S at the Cl position in trigonal BaCuCl2 (P3m1) (optimal growth conditions for forming the defect) was studied in ML-r2SCAN with HSE06 band edges (remark: further charges may be stable), where its midgap formation energy equals 0.21 eV.

Within ML-r2SCAN, cubic BaSrGeZrO6 (F-43m) is found to have a r2SCAN-calculated ε_inf of 4.27.

A dilute Mg solute in Nb (P63/mmc) was studied in ML-r2SCAN, where its enthalpy of solution from the pure element equals 0.74 eV.

Cr at the Sn position in monoclinic Sn2Be2As3P (C2) was studied in ML-HSE06 (remark: further charges may be stable), where its (+1/0) CTL above the VBM equals 0.01 eV.

Within ML-r2SCAN+rVV10, triclinic C22H22N2O6 (P-1) (remark: without LO-TO splitting) is found to have a top zone-centre optical mode of 3230 1/cm.

La0.5Bi0.5InO3/SrHf0.25Sn0.75O3 on LaScO3(001) was studied in an ML model of a dielectric-dependent hybrid + SOC (remark: this method failed a lab check), where its valence band offset (La0.5Bi0.5InO3 relative to SrHf0.25Sn0.75O3) equals 1.29 eV.

Within ML-r2SCAN+rVV10 with HSE06 band edges, Au(111) on Sc2O3(110) (bixbyite structure) is found to have an n-type Schottky barrier height of 3.21 eV.

a film of PtZn on CdSe(0001) was studied in ML-r2SCAN, where its interface energy E_int equals 0.91 J/m².

Within ML-r2SCAN and r2SCAN+rVV10, trigonal La2Ni2Se5 (P-3m1) is found to have a high-frequency dielectric constant of 10.9.

Within ML-r2SCAN+rVV10 with HSE06 band edges, C on As's site in Ba(AsF6)2 (P1) (in the growth that favours it most) (remark: further charges may be stable) is found to have a midgap formation energy of 1.83 eV.

a Cr(110)/GaPO4(01−12) stack was studied in ML-r2SCAN+rVV10 with HSE06 band edges, where its n-type Schottky barrier height equals 2.49 eV.

Within ML-HSE06, triclinic IrAc3Na2K6Cl6F15 (P-1) is found to have a high-frequency dielectric constant of 2.30.

Bi/Te site exchange in rhombohedral Bi4Te3 (R-3m) (charge: 0) was studied in ML-r2SCAN+rVV10, where its ΔE for site exchange of a nearby atom pair equals 0.03 eV.

a-As21Sb22Te42Se15 was studied in an ML model of a learned potential, where its ρ_mass equals 5.51 g/cm3.

K2AgSbO4 (P4/mmm) was studied in ML-r2SCAN, where its static k value equals 12.1.

monoclinic LiBi4P3Pt2O16 (C2) was studied in ML-optB86b-vdW, where its estimated band gap equals 1.53 eV.

amorphous Hf57Y30Zr13 oxide was studied in ML-r2SCAN+rVV10 (remark: a learned potential made the glass), where its Young's modulus equals 137 GPa.

Dy3Mn5Si12Ni12 (C2/m) was studied in ML-r2SCAN, where its shear modulus G equals 89 GPa.

monoclinic C13H10BrNO (P21) was studied in ML-r2SCAN+rVV10, where its formation energy from the elements equals -0.05 eV atom⁻¹.

Within ML-r2SCAN, trigonal Al2CoTi3 (P-3m1) is found to have a shear modulus G of 64 GPa.

Within ML-HSE06 with spin-orbit coupling where it matters, over all directions, tetragonal Nb4Mg10Sr3O23 (I4/mmm) is found to have an electron effective mass m* of 1.44 mₑ.

The (211) surface of Ti3Al (Pm-3m) was studied in ML-r2SCAN, where its γ_surf equals 2.20 J/m².

Within an ML model of a dielectric-dependent hybrid + SOC, β-Al1.25In0.25Ga0.5O3/β-Al0.25Ga1.75O3 on β-Al0.5Ga1.5O3(−201) (remark: this method failed a lab check) is found to have a valence band offset (β-Al1.25In0.25Ga0.5O3 relative to β-Al0.25Ga1.75O3) of -0.06 eV.

Within ML-r2SCAN, cubic Ag6MgBa12 (Im-3) is found to have a shear modulus G of 6.5 GPa.